Learned estimates of DFT results for materials that may not exist (not simulated directly):

crystal; symmetry; functional; absorption cross section per unit volume of a small sphere in water from 400 to 700 nm [μm²/μm³]
Y2Pd4SnSi3; P-4m2; ML-r²SCAN; 23.7